Surrogate-model predictions for possibly hypothetical materials

When a rhenium contact on N-terminated diamond (111) is calculated with ML-r²SCAN, the specific interfacial energy is 4.74 J m⁻².